Estimates, from a fitted model

For each compound: ML-estimated Young's modulus E [GPa]; ML-estimated Debye temperature [K]
Fe₀.₉Ni₀.₁ = 182, 421
SnBiSe3 = 46.0, 180
Hf₀.₉₂Nb₀.₀₈C₀.₉₆₇ = 449, 557
CeSn = 78, 210
ZrAs₄ (No. 2) = 132, 340
Ni₀.₇₂₈Cu₀.₃₁₂Si₁.₉₃ = 157, 487
Hf0.31Nb0.69B2 = 547, 782
AlFe₉Zr₂ = 179, 427
Sc₃PbSi = 150, 356
Re₂PbS₆ = 78, 217
Hf0.7Nb0.3B2 = 556, 731
Ti₀.₃₇₈₃Zr₀.₀₁₁₇Ta₀.₅₈V₀.₀₃C (No. 225) = 518, 660
TmMnSbSO₈ = 105, 378
Na₃Si₃Mo₂C = 97, 366
Ca₂HfV₂P₆ = 132, 368
BSbH₉N₃ = 16.6, 256